Machine-learning estimates, not calculations

At the ML-estimated r²SCAN+rVV10 level, a rhombohedral HgIn(10$\bar{1}$4)/B2 VTc(100) junction shows a work of separation of 3.07 J m⁻².

According to ML-estimated r²SCAN+rVV10, the Hf(0001)/B-terminated NbB$_{2}$(0001) interface (remark: this method has passed no lab check, and failed one on pairs that react) has a work of separation of 7.2 J m⁻².

According to ML-estimated r²SCAN+rVV10, a tetragonal GeO$_{2}$(110)/cubic NbRuSb(110) junction has a work of separation of 1.93 J m⁻².

According to ML-estimated r²SCAN+rVV10, a chalcopyrite-type CuPN$_{2}$(101)/tetragonal FeF$_{2}$(001) junction has a work of separation of 1.23 J m⁻².